| Compound | Space group | Case | Theory | Remark | Result |
|---|---|---|---|---|---|
| Cs₂NaBiF₆ | P2₁/c | - | ML-DFT (r2SCAN) | - | bulk modulus 34.0 GPa |
| NaTaO₂(OH)₂ | C2/c | (100) surface | ML-r²SCAN+rVV10 | - | ionization energy 6.11 eV |
| BiTh2C2 | I4/mmm | C migration by the vacancy mechanism, path: the easiest | ML-r²SCAN on a learned potential's paths | - | migration barrier 2.12 eV |
| amorphous Ta93La7 oxide | - | - | ML-DFT (r2SCAN) | a learned potential made the glass | static dielectric constant 19.4 |
| Sr₂Ca₂P₂O | I4/mmm | (001) surface | ML-DFT (r2SCAN) | - | ionization energy 2.82 eV |
| NaCrP2S6 | Fdd2 | - | ML-hybrid DFT (HSE06) | - | energy of formation -0.71 eV/atom |
| amorphous Fe43Co23B18Nb16 | - | - | ML-DFT (r2SCAN) | a learned potential made the glass | density 7.90 g/cm³ |
| thallium tantalum selenide | I4̄3m | (110) surface | ML-DFT (r2SCAN) | - | ionization energy 5.42 eV |
| InAlAs₂ channel with an a-Hf₀.₇B₀.₃O₁.₈₅ dielectric | - | - | ML-r²SCAN with hybrid band edges | a learned potential made the glass; this method failed a lab check | electron barrier 2.08 eV |
| a-Zn0.76Hf0.21In0.03Ox | - | - | ML-r²SCAN+rVV10 | a learned potential made the glass | density 6.68 g/cm³ |
| Cu3Au-type PaIr₃ (110)/cubic PbS (100) | - | - | ML-r²SCAN+rVV10 with HSE06 band edges | this method failed a lab check | electron barrier 0.02 eV |
| Ge₀.₇₅Si₀.₂₅/Ge₀.₀₆₂₅Si₀.₉₃₇₅ heterojunction, pseudomorphic on Si₀.₅Ge₀.₅(001) | - | - | ML-HSE06+SOC | this method failed a lab check | hole barrier from the first layer into the second 0.49 eV |
| amorphous In44W24Sn16Ga16 oxide | - | - | ML-r²SCAN with HSE06's shift | a learned potential made the glass; this method failed a lab check | predicted Tauc gap 3.55 eV |
| C₂P₄O₄S₄F₄ | P2/c | - | ML-r²SCAN+rVV10 | - | predicted band gap 4.01 eV |
| Hf₃Y/a-HfO₂ | - | - | ML-DFT (r2SCAN) | a learned potential made the glass | unrelaxed work of separation 3.64 J/m² |
| Sc₇Ge₂Se₄S₃ | P6̄m2 | - | ML-DFT (r2SCAN) | - | shear modulus 47.2 GPa |
| TlAl2Sb3 | Cc | Sb on Tl's site | ML-DD-RSH-CAM | further charges may be stable | transition level above valence band (+1/0) 0.71 eV |
| MgCo4P2 | P42/mnm | - | ML-DFT (r2SCAN) | - | plasma frequency 2.84 eV |
| orthorhombic Pt₃Ge₂ (001)/orthorhombic SrZnO₂ (001) | - | - | ML-r²SCAN+rVV10 with HSE06 band edges | this method failed a lab check | electron barrier 0.89 eV |
| YTi₃N₄ | Cmmm | - | ML-DFT (r2SCAN) | - | shear modulus 172 GPa |
| KLiBaSrH6 | F-43m | - | ML-DFT (r2SCAN) | - | energy of formation -0.48 eV/atom |
| monolayer antimonene/Au (110) | - | - | ML-r²SCAN+rVV10 | - | unrelaxed work of separation 1.13 J/m² |
| InP/InP₀.₂₅As₀.₇₅ heterojunction, pseudomorphic on InP(110) | - | - | ML-HSE06+SOC | this method failed a lab check | hole barrier from the first layer into the second -0.50 eV |
| Cs₆K₆CaMnSe₈ | P1̄ | - | ML-r²SCAN+rVV10 | - | mean electron mass 0.37 m_e |
| Sc₄AuAl₃ | R3̄m | (001) surface | ML-DFT (r2SCAN) | - | work function 3.80 eV |
| Mn₆In₃Ge₂Pd₂₇Pt₆ | Cmmm | - | ML-DFT (r2SCAN) | - | bulk modulus 175 GPa |
| Ga₀.₂₅Al₀.₇₅P/Al₀.₈₇₅Ga₀.₁₂₅As₀.₈₁₂₅P₀.₁₈₇₅ heterojunction, pseudomorphic on GaP(110) | - | - | ML-HSE06+SOC | this method failed a lab check | electron barrier from the first layer into the second -0.14 eV |
| Ta₀.₅₄Si₀.₃₈Ti₀.₀₈O₂.₂₇ glass | - | - | ML-DFT (r2SCAN) | a learned potential made the glass | static dielectric constant 10.9 |
| InSnS | R3̄m | As_S, in the growth limit that most favours this defect | ML-r²SCAN+rVV10 with HSE06 band edges | further charges may be stable | formation energy with Fermi level in mid gap 0.41 eV |
| PbRu(PO4)2 | C2/m | (010) surface, from the bulk band edges | ML-DFT (r2SCAN) | - | ionization energy 6.52 eV |
| LaHfN₂ | Fd3̄m | neutral V_N, nitrogen chemical potential at its upper limit | ML-DFT (r2SCAN) | - | defect formation energy 3.97 eV |
| monolayer BiOBr/Pt (100) | - | - | ML-r²SCAN+rVV10 with HSE06 band edges | this method failed a lab check | electron barrier -0.15 eV |